# A fitted model's guesses for real and hypothetical materials

| crystal | symmetry | theory | result |
|---|---|---|---|
| Ni3CoSe8 | No. 148 | ML-DFT (r2SCAN) | FM stabilisation energy against the most favourable competing order -39 meV per magnetic atom |
| La6PtTiRe2 | R-3 | ML-DFT (r2SCAN) | solar absorptance at zero transmittance 39.9 % |